According to ML-r²SCAN, MgO-Al₂O₃-Ta₂O₅-SiO₂ glass (14.3 mol% SiO₂, 11.3 mol% Al₂O₃ and 7.7 mol% Ta₂O₅, balance MgO) (remark: a learned potential made the glass) has an estimated band gap (tail states included) of 4.04 eV.